(C₆H₁₀O₄N₂)Br₂ (space group P1̄); ML-r²SCAN+rVV10; formation energy from the elements -0.5 eV/atom
amorphous NbSiOxNy (Nb:Si = 72:28, O:N = 58:42); ML-r²SCAN+rVV10 (remark: a learned potential made the glass); formation energy relative to the pure elements -2.1 eV/atom
BaCu₂GeSe₄ (space group P3₁21), As atom occupying a Se lattice site, growth conditions most conducive to defect formation; ML-r²SCAN+rVV10 with HSE06 band edges (remark: further charges may be stable); energy of defect formation with the Fermi level at the gap centre 0.8 eV
junction between SrSnO₃ and BiAl₀.₅Sc₀.₅O₃, coherently strained to (001)-oriented YScO₃; an ML model of a dielectric-dependent hybrid + spin-orbit coupling (remark: this method failed a lab check); hole barrier from SrSnO₃ into BiAl₀.₅Sc₀.₅O₃ -1.4 eV
Ce₄O₄Se₃ (100) (space group C2/m); ML-r2SCAN; γ_surf 0.7 J m-2
Ti₃Pd₅ on a ZnTe(001) substrate; ML-r²SCAN with HSE06 band edges (remark: this method failed a lab check); Schottky barrier height for electrons 1.2 eV
NaSbO3/KNb0.25Sb0.75O3 on KTa0.75Nb0.25O3(001); an ML model of a dielectric-dependent hybrid + spin-orbit coupling (remark: this method failed a lab check); electron barrier from NaSbO₃ into KNb₀.₂₅Sb₀.₇₅O₃ 0.4 eV
Ti₂Cu₃ on a c-BN(001) substrate; ML-r²SCAN with HSE06 band edges (remark: this method failed a lab check); Schottky barrier height for electrons 3.1 eV
YGaAs2 (space group R-3m); ML-HSE06; predicted E_gap 0.0 eV
Ba₄ZrS₆ (space group R3̄c); ML-r2SCAN; static dielectric constant κ 17
TaN(100)/PbI₂ monolayer contact; ML-r²SCAN+rVV10 with HSE06 band edges (remark: this method failed a lab check); Schottky barrier height for electrons 0.5 eV
MoTeSe (space group P6₃mc); ML-HSE06; electronic part of the relative permittivity (εel) 14
Pd(Br) alloy at 400 K; ML-r2SCAN; grain boundary segregation free energy -0.8 eV
Ba₃PrInS₆ (space group R3̄c); ML-HSE06; electronic part of the relative permittivity (εel) 5.3
Ag₂HgSnSe₄ (space group I4̄), Nb atom occupying a Sn lattice site; ML-r²SCAN with HSE06 band edges (remark: further charges may be stable); (0/−) acceptor level above the valence band 0.9 eV
amorphous Si–N–H (64 at.% Si, 10 at.% N and 26 at.% H, 2.330 g/cm3); ML-r²SCAN+rVV10 (remark: a learned potential made the glass); formation energy relative to the pure elements 0.0 eV/atom
Fm3̄m Al(111)/Fm3̄m SrO(100) interface; ML-r²SCAN+rVV10 (remark: this method failed a lab check); interfacial work of separation 0.9 J m-2
MgSbAsO₆ (space group P4₂nm); ML-G0W0 with spin-orbit coupling; predicted E_gap 3.8 eV
amorphous SiMgTaAlOxNy (Si:Mg:Ta:Al = 35:29:24:12, O:N = 83:17); ML-r2SCAN (remark: a learned potential made the glass); energy of formation (E_form) -2.6 eV/atom
RbMgP (space group P4/nmm), Rb monovacancy; an ML model of the study of a defect (r²SCAN, against HSE06's band edges) (remark: further charges may be stable); defect formation energy (DFE) with EF at the center of the band gap, under defect-favoring growth conditions 0.3 eV
NiV₂F₁₂ (110) (space group P1̄); ML-r²SCAN+U; γ_surf 0.2 J m-2
W₂RuBe (331) (space group Fm3̄m); ML-r2SCAN; E_vac − EF 4.7 eV
La₃Ni₄Zn₂ (space group C2/m); ML-r2SCAN; formation energy from the elements -0.3 eV/atom
VTe₂/antimonene monolayer contact; ML-r²SCAN+rVV10 with HSE06 band edges (remark: this method failed a lab check); Schottky barrier height for electrons 1.2 eV